Output of a DFT surrogate for possibly hypothetical materials (not calculations)

interface of β-Ga2O3 with β-Ga0.75Al1.25O3 on β-In0.25Ga1.75O3(001) by an ML model of a dielectric-dependent hybrid + spin-orbit coupling (remark: this method failed a lab check) → electron barrier from the first layer into the second 1.0 eV
amorphous Ge46Sb12Te28Se14 by ML-r2SCAN meta-GGA (remark: a learned potential made the glass) → static dielectric constant 30
Si67C33 glass (density 2.201 g/cm³) by ML-r²SCAN+rVV10 (remark: a learned potential made the glass) → Young's modulus 126 GPa
interface of InAs with Zn0.375Cd0.625S0.9375Se0.0625 on GaAs(001) by ML-HSE06 + spin-orbit coupling (remark: this method failed a lab check) → electron barrier from the first layer into the second 0.4 eV
Al2BiAs [No. 115] by ML-r²SCAN+rVV10 → shear modulus 33 GPa
NbZn3Al3 [No. 166] by ML-r2SCAN meta-GGA → bulk modulus 113 GPa
La2Ni3Si2 [No. 14], (La_Ni + Ni_La) defect complex, charge: 0 by ML-r2SCAN meta-GGA → energy to exchange two nearby atoms 3.2 eV
YMn3(BiO3)4 [No. 146] by ML-r²SCAN+U and HSE06 → static dielectric constant 42
In(101) on Y2O3(110) (bixbyite structure) by ML-r²SCAN+rVV10 with HSE06 band edges → electron barrier 1.9 eV
Ba2As [No. 139], (1 1 2)-oriented surface by ML-r²SCAN+rVV10 → work function 2.2 eV
RaIn2(RuO3)4 [No. 2], V_{O} center by ML-r²SCAN with HSE06 band edges (remark: further charges may be stable) → transition level above valence band (+1/0) 1.0 eV
B43H47N10 glass (density 1.175 g/cm³) by ML-r²SCAN+rVV10 (remark: a learned potential made the glass) → formation energy -0.3 eV/atom